{"compound": "KFr2As", "space_group": "Fm-3m", "system": "(111) slab", "method": "ML-r2SCAN+rVV10", "valence band maximum below the vacuum level [eV]": 1.6}
{"compound": "copper metasilicate (CuSiO3)", "space_group": "P2_1/c", "system": "(100) slab", "method": "ML-r2SCAN+U+rVV10", "valence band maximum below the vacuum level [eV]": 7.0}
{"compound": "boron oxyfluoride (BOF)", "space_group": "P2_1/c", "system": "(100) slab", "method": "ML-r2SCAN+rVV10", "valence band maximum below the vacuum level [eV]": 9.4}
{"compound": "S5H4", "space_group": "I-42m", "system": "(102) slab", "method": "ML-r2SCAN+rVV10", "valence band maximum below the vacuum level [eV]": 5.9}
{"compound": "Rb3AsSe4", "space_group": "Pnma", "system": "(010) slab", "method": "ML-r2SCAN meta-GGA", "valence band maximum below the vacuum level [eV]": 4.1}
{"compound": "Sr2MnOS3", "space_group": "P-1", "system": "(04-1) slab", "method": "ML-r2SCAN meta-GGA", "valence band maximum below the vacuum level [eV]": 5.0}
{"compound": "silver tungstate (Ag2WO4)", "space_group": "Fd-3m", "system": "(110) slab", "method": "ML-r2SCAN+U+rVV10", "valence band maximum below the vacuum level [eV]": 6.2}
{"compound": "NbBe8Sn7As16", "space_group": "I-4", "system": "(100) surface", "method": "ML-r2SCAN meta-GGA", "valence band maximum below the vacuum level [eV]": 4.9}
{"compound": "Ti(NO3)4", "space_group": "P21/c", "system": "(001) surface", "method": "ML-r2SCAN+rVV10", "valence band maximum below the vacuum level [eV]": 8.6}
{"compound": "Gd2Bi3B3S6O6", "space_group": "C2/m", "system": "(10-1) surface", "method": "ML-r2SCAN+U", "valence band maximum below the vacuum level [eV]": 5.7}
{"compound": "CdMn2Se3", "space_group": "Imm2", "system": "(100) slab", "method": "ML-r2SCAN meta-GGA", "valence band maximum below the vacuum level [eV]": 6.0}
{"compound": "FeN2O2F4", "space_group": "C2/m", "system": "(201) slab", "method": "ML-r2SCAN+rVV10", "valence band maximum below the vacuum level [eV]": 6.4}